SiO2/HfO2 (amorphous, oxide dipole layer with Ta/Ba = 75/25) by ML-r2SCAN meta-GGA (remark: a learned potential made the glass; this method failed a lab check; the HfO2 is largely crystalline) → gate threshold voltage shift -0.550 V
LaTa3InGeH6 (R-3m) by ML-r2SCAN meta-GGA → estimated band gap 0.00 eV
tetragonal FeIrNiW (I-4m2, no. 119), (112) facet by ML-r2SCAN meta-GGA → E_vac − EF 5.05 eV
monoclinic ordered Al1.2In0.8Se5 (C2/m, no. 12), at 300 K by ML-r2SCAN+rVV10 → lattice thermal conductivity without isotope scattering 1.28 W m-1 K-1
triclinic As3GaO6 (P-1, no. 2) by ML-r2SCAN meta-GGA → formation enthalpy -1.44 eV atom⁻¹
tetragonal Bi2K5Nd3S10 (P-42m, no. 111) by ML-r2SCAN+rVV10, quasi-harmonic to first order → mean linear thermal expansion coefficient at 300 K from r2SCAN 15.8 10⁻⁶/K
monoclinic Au2BaGeSe2Te2 (C2, no. 5), (121) facet by ML-r2SCAN+rVV10 → ionization energy 5.38 eV
tetragonal Ba2Pd3SSb4 (P-4m2, no. 115) by ML-r2SCAN meta-GGA → plasma frequency 3.54 eV